Estimated by a model fitted to DFT

ML-r²SCAN+rVV10 run on Ti(0001) deposited on TaN-terminated tungsten carbide-type TaN(101̄1) (remark: this method has passed no lab check, and failed one on pairs that react) finished: work of separation = 4.89 J/m²
ML-r²SCAN+rVV10 run on Hf₂S(0001)/AuSn₄(001) finished: work of separation = 3.02 J/m²
ML-r²SCAN+rVV10 run on P2/c ScTaO4(010) on F-43m BAs(110) finished: work of separation = 0.52 J/m²
ML-r²SCAN+rVV10 run on MgAl₂C₂(101̄1)/RbCl(100) finished: work of separation = 0.34 J/m²
ML-r²SCAN+rVV10 run on Ru(0001) deposited on YTaO₄(1̄11) (remark: this method failed a lab check: a work of adhesion's change between two substrates) finished: work of separation = 1.24 J/m²
ML-r²SCAN+rVV10 run on P63/mmc LaSeF(0001) on P21/c PrCuS2(001) finished: work of separation = 0.97 J/m²
ML-r²SCAN+rVV10 run on I4/mmm Pt2Si(101) on R-3m SrZrN2(10-14) (remark: this method failed a lab check: work of separation) finished: work of separation = 1.75 J/m²
ML-r²SCAN+rVV10 run on TiAlN₂(001) [rock salt (100)]/SrSe(100) (remark: this method failed a lab check: work of separation) finished: work of separation = 0.67 J/m²